Estimates, from a fitted model

# ML-estimated Debye temperature [K]; ML-estimated bulk modulus [GPa]; ML-estimated rigidity modulus [GPa]
Re₀.₆₆W₀.₃₄ is 360 360 155
Ag1 B1 Ga2 O5 is 400 130 46.7
La3NiSb5 is 240 72 33.7
Sb1 Si3 is 340 65 38.4
Ir3 O9 Sr2 is 310 130 41.1
As3 Ni4 O12 Rb1 is 440 90 46.1
RhAl₀.₈₅Cd₀.₁₅ is 450 190 98
Co3 Ge1 is 390 190 67